Surrogate-model predictions

Compound, Method, Work of interfacial separation [J/m2]
trigonal SrZn2P2 (10-11)/cubic SiGe (110) stack, ML-predicted r2SCAN+rVV10, 0.88
half-Heusler ThNiSn (110)/orthorhombic AlTaO4 (010) stack, ML-predicted r2SCAN+rVV10, 1.4